Predictions of a model fitted to DFT for possibly hypothetical materials (not simulated directly):

formula; functional; remark; result
GaAs0.6875Sb0.3125/Al0.375Ga0.625As0.5625Sb0.4375 on GaAs(001); ML-HSE06+SOC; this method failed a lab check; electron barrier from the first layer into the second 0.25 eV
glassy Ti51Ta32Zr17; ML-DFT (r2SCAN); "a learned potential made the glass; the modulus is about 15% above a fully relaxed glass's"; Young's modulus 86 GPa